Surrogate-model predictions

Crystal & Case & Theory & Remark & +1/0 thermodynamic level (from VBM) [eV] \\
\hline
monoclinic HfO2 & Li substituting for Hf beside F on the O site & estimated HSE06 & shallow levels aren't counted & 0.82 \\